ML estimates for possibly hypothetical materials (not first-principles results)

When Ag in an interstitial position (Ag_{i}) in BeGaInO4 (R3m, no. 160) (in the growth that favours it most) is calculated with ML-r2SCAN with HSE06 band edges (remark: further charges may be stable), the formation energy (EF = Eg/2) is 3.87 eV.
We ran ML-r2SCAN+rVV10 with HSE06 band edges on a H substitutional on Se (H_{Se}) in Se2Sn (P-3m1, no. 164) (in the growth that favours it most) (remark: further charges may be stable) and found that its formation energy (EF = Eg/2) is 1.06 eV.
When interstitial H in HfO2 (P21/c) is calculated with an ML model of the study of a defect (r2SCAN, against HSE06's band edges) (remark: further charges may be stable), the defect formation energy at mid-gap under the most favorable growth conditions is 1.08 eV.
We ran ML-r2SCAN with HSE06 band edges on a Hf substitutional on La (Hf_{La}) in Ruddlesden–Popper BaIn2La2O7 (in the growth that favours it most) (remark: further charges may be stable) and found that its formation energy (EF = Eg/2) is 0.93 eV.
When an O substitutional on F (O_{F}) in ordered In0.5Al0.5F3 (R-3, no. 148) (in the growth that favours it most) is calculated with ML-r2SCAN with HSE06 band edges (remark: further charges may be stable), the formation energy (EF = Eg/2) is 2.04 eV.
We ran an ML model of the study of a defect (r2SCAN, against HSE06's band edges) on a P substitutional on Si (P_{Si}) in CSi (F-43m, no. 216) (remark: further charges may be stable) and found that its defect formation energy at mid-gap under the most favorable growth conditions is -0.40 eV.
We ran ML-r2SCAN with HSE06 band edges on an Al vacancy (V_{Al}) in AlLaO5Sr2 (Cmm2, no. 35) (in the growth that favours it most) (remark: further charges may be stable) and found that its formation energy (EF = Eg/2) is 0.71 eV.
We ran ML-r2SCAN+rVV10 with HSE06 band edges on a Cl vacancy (V_{Cl}) in ClInS4Sb2 (C2/m, no. 12) (in the growth that favours it most) (remark: further charges may be stable) and found that its formation energy (EF = Eg/2) is 0.48 eV.
We ran ML-r2SCAN with HSE06 band edges on a Pm substitutional on Pb (Pm_{Pb}) in BBrO3Pb2 (P321, no. 150) (in the growth that favours it most) (remark: further charges may be stable) and found that its formation energy (EF = Eg/2) is 0.74 eV.
We ran an ML model of the study of a defect (r2SCAN, against HSE06's band edges, with one trapped carrier's self-interaction removed) on F in an interstitial position (F_{i}) in N2SiZn (Pca21, no. 29) (remark: further charges may be stable) and found that its defect formation energy at mid-gap under the most favorable growth conditions is 4.37 eV.
We ran an ML model of the study of a defect (r2SCAN, against HSE06's band edges) on Cu on Be's site in Be6SiSn3Ge2As8P4 (P-1) (remark: further charges may be stable) and found that its defect formation energy at mid-gap under the most favorable growth conditions is 0.39 eV.
When a Cl substitutional on O (Cl_{O}) in BaMgO2 (Cmcm, no. 63) (in the growth that favours it most) is calculated with ML-r2SCAN with HSE06 band edges (remark: further charges may be stable), the formation energy (EF = Eg/2) is 0.51 eV.
We ran an ML model of the study of a defect (r2SCAN, against HSE06's band edges) on Al in an interstitial position (Al_{i}) in B4C (Cm, no. 8) (remark: further charges may be stable) and found that its defect formation energy at mid-gap under the most favorable growth conditions is 4.97 eV.
We ran ML-r2SCAN with HSE06 band edges on a Li vacancy (V_{Li}) in GaLiN2Sr (C2/m, no. 12) (in the growth that favours it most) (remark: further charges may be stable) and found that its formation energy (EF = Eg/2) is 0.91 eV.
When a H substitutional on O (H_{O}) in As2BeO6 (Cc, no. 9) (in the growth that favours it most) is calculated with ML-r2SCAN with HSE06 band edges (remark: further charges may be stable), the formation energy (EF = Eg/2) is 1.31 eV.
We ran ML-r2SCAN+rVV10 with HSE06 band edges on a Si substitutional on Al (Si_{Al}) in AlScTe3 (Pm, no. 6) (in the growth that favours it most) (remark: further charges may be stable) and found that its formation energy (EF = Eg/2) is 0.89 eV.
We ran ML-r2SCAN+rVV10 with HSE06 band edges on a Li substitutional on Zn (Li_{Zn}) in HgSe3Zn2 (Cc, no. 9) (in the growth that favours it most) (remark: further charges may be stable) and found that its formation energy (EF = Eg/2) is 0.18 eV.
When a F substitutional on Cl (F_{Cl}) in As3Cd2Cl (C2/c, no. 15) (in the growth that favours it most) is calculated with ML-r2SCAN with HSE06 band edges (remark: further charges may be stable), the formation energy (EF = Eg/2) is 0.57 eV.
We ran an ML model of the study of a defect (r2SCAN, against HSE06's band edges) on Ni in an interstitial position (Ni_{i}) in Sc2Se3 (Fddd, no. 70) (remark: further charges may be stable) and found that its defect formation energy at mid-gap under the most favorable growth conditions is 0.25 eV.
When an Y antisite on the Zr site (Y_{Zr}) in O12Y4Zr3 (P-1, no. 2) (in the growth that favours it most) is calculated with ML-r2SCAN with HSE06 band edges (remark: further charges may be stable), the formation energy (EF = Eg/2) is -0.58 eV.
When B in an interstitial position (B_{i}) in MoSi2 (P6222, no. 180) (in the growth that favours it most) is calculated with ML-r2SCAN with HSE06 band edges (remark: further charges may be stable), the formation energy (EF = Eg/2) is 3.98 eV.
We ran ML-r2SCAN with HSE06 band edges on an In antisite on the Al site (In_{Al}) in AlCu3In2Se6 (C2, no. 5) (in the growth that favours it most) (remark: further charges may be stable) and found that its formation energy (EF = Eg/2) is 0.02 eV.
When a Ge vacancy (V_{Ge}) in CsGaGeS3 (P21/m, no. 11) (in the growth that favours it most) is calculated with ML-r2SCAN with HSE06 band edges (remark: further charges may be stable), the formation energy (EF = Eg/2) is 0.71 eV.
We ran ML-r2SCAN+rVV10 with HSE06 band edges on a Ti vacancy (V_{Ti}) in Hf2Se6Ti (C2/m, no. 12) (in the growth that favours it most) (remark: further charges may be stable) and found that its formation energy (EF = Eg/2) is 1.74 eV.
When a Li substitutional on Ca (Li_{Ca}) in orthorhombic Ca2Sn (in the growth that favours it most) is calculated with ML-r2SCAN with HSE06 band edges (remark: further charges may be stable), the formation energy (EF = Eg/2) is 0.03 eV.
We ran ML-r2SCAN+rVV10 with HSE06 band edges on a S vacancy (V_{S}) in ordered Hg0.4Cd0.4Zn0.2S (I-4m2, no. 119) (in the growth that favours it most) (remark: further charges may be stable) and found that its formation energy (EF = Eg/2) is 1.05 eV.
We ran ML-r2SCAN with HSE06 band edges on interstitial Ta in YTaO4 (I41/a) (in the growth that favours it most) (remark: further charges may be stable) and found that its formation energy (EF = Eg/2) is 1.34 eV.
We ran ML-r2SCAN+rVV10 with HSE06 band edges on a N substitutional on Te (N_{Te}) in CdCu2Se3SnTe (Cm, no. 8) (in the growth that favours it most) (remark: further charges may be stable) and found that its formation energy (EF = Eg/2) is 2.87 eV.
When interstitial C in InGa2AlO6 (C2/c) is calculated with an ML model of the study of a defect (r2SCAN, against HSE06's band edges) (remark: further charges may be stable), the defect formation energy at mid-gap under the most favorable growth conditions is 3.13 eV.
When N on Te's site in Ag2CdGeTeSe3 (Cm) (in the growth that favours it most) is calculated with ML-r2SCAN+rVV10 with HSE06 band edges (remark: further charges may be stable), the formation energy (EF = Eg/2) is 3.00 eV.
We ran ML-r2SCAN with HSE06 band edges on a Pd substitutional on S (Pd_{S}) in CuInSSe (Cc, no. 9) (in the growth that favours it most) (remark: further charges may be stable) and found that its formation energy (EF = Eg/2) is 1.39 eV.
When an Al vacancy (V_{Al}) in Al10NiO16 (R3m, no. 160) (in the growth that favours it most) is calculated with ML-r2SCAN with HSE06 band edges (remark: further charges may be stable), the formation energy (EF = Eg/2) is 0.90 eV.